Task: estimate the ML-r2SCAN meta-GGA result for TiTa2Mn (space group F-43m, #216).
Answer: DOS(EF) 0.97 per eV per atom

Task: estimate the ML-r2SCAN meta-GGA result for Ca4AgAu3 (space group I4/mmm, #139).
Answer: DOS(EF) 0.72 per eV per atom